Surrogate-model predictions

We ran ML-r2SCAN+rVV10 on Mg2SiO4(010) covered by HfRu(110) (remark: this method failed a lab check: work of separation) and found that its work of interfacial separation is 1.97 J/m². When cubic HfO2(110) covered by KLaO2(10-14) is calculated with ML-r2SCAN+rVV10, the work of interfacial separation is 1.74 J/m². We ran ML-r2SCAN+rVV10 on ZrCoBi(110) covered by Ba2PbO4(001) and found that its work of interfacial separation is 2.18 J/m². When Ni2B(110) covered by Co2B(110) is calculated with ML-r2SCAN+rVV10, the work of interfacial separation is 6.65 J/m².